A fitted model's guesses (not first-principles results):

We ran ML-r2SCAN meta-GGA on Al5CoAgAu15 (No. 123) and found that its states at Fermi level with spin-orbit coupling is 0.321 per eV per atom.
We ran ML-r2SCAN meta-GGA on Mg4IrAs (No. 15) and found that its states at Fermi level with spin-orbit coupling is 0.318 per eV per atom.